ML-DFT-r2SCAN gives orthorhombic Sn11Zr3MgLa5 (Pbam, No. 55) a second-order elastic constant C33 of 115 GPa.